compound	functional	unrelaxed interfacial cleavage energy [J m-2]
1L-MoTe2 in contact with Al (110)	ML-r²SCAN+rVV10	0.58